Estimates, from a fitted model

Columns: ML-estimated elastic constant C11 [GPa]; ML-estimated bulk modulus [gigapascals]; ML-estimated thermal conductivity [W m⁻¹ K⁻¹]; ML-estimated Debye temperature [K]
La₀.₈₉Sc₀.₁₁N: 190 118 2.6 372
Cd₀.₉₇Hg₀.₀₃Se (P6₃mc, #186): 74 53 3.7 181
Rb₅Mn₂Cl₉: 36 18.7 1.0 190
Ni₀.₉₈Mn₀.₀₂O₂H₂: 160 55 7.2 491
Mn₃Ga₅EuNi₆: 180 111 15 316
Lu2Zr2O7 (Fd-3m): 320 171 1.8 498
MnS₃: 90 48.5 3.1 332
Ca₆La₂TiO₁₁: 200 110 1.6 487
Zn2Ge (Fm-3m): 100 72 26 313
Ti₅SiB₂: 330 159 21 653
Mo₀.₉₇Re₀.₀₃: 460 267 120 450
Ta0.11W0.89: 506 298 110 367
Ag₀.₇Li₀.₃BiTe₂ (P3̄m1, #164): 69 39.5 0.56 157
FeH₂: 230 117 21 640
CaTlF₃: 90 49.3 1.4 263
Sr0.94B0.06BrF: 80 49.8 1.2 249